Al₃B₅H₂₀Ir₂ (space group R3) by ML-r2SCAN+rVV10 → estimated Eg (with SOC) 3.46 eV
In₄CuPt₄ (space group Imm2) by ML-DFT-r2SCAN → estimated Eg (with SOC) 0.00 eV
SnZnGe₂O₆ (space group C2/c) by ML-DFT-HSE06 → estimated Eg (with SOC) 3.29 eV
C4H16In2N2Sb2Se7 (space group C2/c) by ML-DFT-HSE06 → estimated Eg (with SOC) 2.88 eV
InRuCoHf (space group F4̄3m) by ML-DFT-r2SCAN → estimated Eg (with SOC) 0.00 eV
Si14H9BrN2 (space group P21) by ML-DFT-HSE06 → estimated Eg (with SOC) 2.23 eV
Sn₈RhCa₂ (space group P4/mmm) by ML-DFT-r2SCAN → estimated Eg (with SOC) 0.00 eV
GaAgTeSe (space group I2₁2₁2₁) by ML-r2SCAN+rVV10 → estimated Eg (with SOC) 0.70 eV
Mo₇Zr (space group P1) by ML-DFT-r2SCAN → estimated Eg (with SOC) 0.00 eV
ZnMnSeO6 (space group P-31c) by ML-DFT-HSE06 → estimated Eg (with SOC) 3.81 eV
Bi₅La (space group Cmmm) by ML-r2SCAN+rVV10 → estimated Eg (with SOC) 0.00 eV
Pt₅Ag₅Rh₂ (space group C2/m) by ML-DFT-r2SCAN → estimated Eg (with SOC) 0.00 eV
Au2SnBi (space group Pmmn) by ML-r2SCAN+rVV10 → estimated Eg (with SOC) 0.00 eV
ZnRhHf₂ (space group P4/mmm) by ML-DFT-r2SCAN → estimated Eg (with SOC) 0.00 eV
SmPtGeBr7 (space group C2/m) by ML-DFT-HSE06 (remark: 4f levels left out) → estimated Eg (with SOC) 2.22 eV
Zn₆ZrMg₅ (space group Immm) by ML-DFT-r2SCAN → estimated Eg (with SOC) 0.00 eV
As₂H₈SiF₆ (space group P6₃mc) by ML-DFT-HSE06 → estimated Eg (with SOC) 7.41 eV
PtZn₃Y₂As₄ (space group P4̄m2) by ML-DFT-HSE06 → estimated Eg (with SOC) 0.06 eV
HgGa2Te2Se2 (space group C2) by ML-r2SCAN+rVV10 → estimated Eg (with SOC) 0.94 eV
RbXeF₇ (space group P2₁3) by ML-DFT-r2SCAN → estimated Eg (with SOC) 3.44 eV
BiGaSr₄ (space group C2/c) by ML-DFT-r2SCAN → estimated Eg (with SOC) 0.00 eV
B₆H₆AuC₃N₂ (space group P4̄m2) by ML-DFT-r2SCAN → estimated Eg (with SOC) 1.13 eV
V₆Ni₅Cs₁₂O₂₄ (space group C2/m) by ML-r2SCAN+U → estimated Eg (with SOC) 1.19 eV
ZrCuBr₆ (space group C2/m) by ML-r2SCAN+rVV10 → estimated Eg (with SOC) 0.55 eV
InSrSi₅O₂N₇ (space group Ima2) by ML-DFT-HSE06 → estimated Eg (with SOC) 4.49 eV
YPO4 (space group C2221) by ML-DFT-HSE06 → estimated Eg (with SOC) 7.67 eV
SnCa₄As₄ (space group P4̄2₁c) by ML-r2SCANh → estimated Eg (with SOC) 1.12 eV
Ca₂NaBr₅ (space group Cmcm) by ML-DFT-HSE06 → estimated Eg (with SOC) 5.55 eV
Al₃Pt₂Rh (space group P4/mmm) by ML-DFT-r2SCAN → estimated Eg (with SOC) 0.00 eV
K2TlMo3F12 (space group P-1) by ML-DFT-HSE06 → estimated Eg (with SOC) 3.22 eV
Co₂Ta₄C (space group Fd3̄m) by ML-DFT-r2SCAN → estimated Eg (with SOC) 0.00 eV
Sr3SiH2 (space group Cmcm) by ML-DFT-HSE06 → estimated Eg (with SOC) 0.69 eV